Properties predicted by machine learning for materials that may not exist (not calculations)

We ran ML-r²SCAN on a learned potential's paths on vacancy-mediated Ba self-diffusion in BaP2O6 (C2/m) (ion charge: 2, path: the easiest) and found that its migration barrier is 1.61 eV.
When As28Ge26Se32Si14 glass is calculated with ML-r²SCAN+D3 (remark: a learned potential made the glass), the ΔE_form is -0.08 eV atom⁻¹.
We ran ML-r²SCAN on the (110) surface of Ag6Zn5 (I4/mmm) and found that its work function Φ is 4.54 eV.
When Sb44Ti12Se44 glass is calculated with ML-r²SCAN with HSE06's shift (remark: a learned potential made the glass; this method failed a lab check), the estimated optical band gap Eg from the Tauc plot is 0.91 eV.
When Ag28Te72 glass is calculated with ML-r²SCAN with HSE06's shift (remark: a learned potential made the glass; this method failed a lab check), the estimated optical band gap Eg from the Tauc plot is 0.40 eV.
We ran ML-r²SCAN+rVV10 on C22H23ClN2O3 (P1) and found that its ΔEf is -0.15 eV atom⁻¹.
When a crystalline Nb3ZrN4/a-HfSiO4 stack is calculated with ML-r²SCAN (remark: a learned potential made the glass; this method failed a lab check), the effective work function is 4.28 eV.
When CaSi17 (Fd-3m) is calculated with ML-HSE06, the estimated band-gap energy is 0.56 eV.
When the junction between SiGe (Ge content 40.625%) and SiGe (Ge content 81.25%) (substrate: Si0.5Ge0.5(001)) is calculated with ML-HSE06 with spin–orbit coupling (remark: this method failed a lab check), the barrier height for electrons going from Si0.59375Ge0.40625 to Si0.1875Ge0.8125 is 0.27 eV.
We ran ML-r²SCAN+rVV10 on the (11-22) surface of CrRu3Ga2 (P-3m1) and found that its specific surface energy is 2.77 J m⁻².
We ran ML-r²SCAN on K2Sb2(C2O4)Cl6 (P21) and found that its estimated band-gap energy is 3.32 eV.
We ran ML-r²SCAN+rVV10 on 64.6SnO2-32.8ZnO-2.6In2O3 glass (mol%) (remark: a learned potential made the glass) and found that its tensile modulus is 120 GPa.